A fitted model's guesses for materials that may not exist (not first-principles results)

When SrCa4Ni2Au3 [P4/mmm] is calculated with ML-DFT (r2SCAN), the spectral reflectance R(λ) at 450 nm is 53.9 %.

When CoCs₂H₆ [Fm3̄m, no. 225] is calculated with ML-DFT (r2SCAN), the electron Fröhlich parameter αe is 6.7.

When ZnSr₂PN [P2₁/m, no. 11] is calculated with ML-r²SCAN+rVV10, the CB1–CB2 separation is 0.07 eV.

When Bi₂SrS₄ [P1, no. 1] is calculated with ML-r²SCAN+rVV10, the Debye temperature from the mean phonon frequency is 285 K.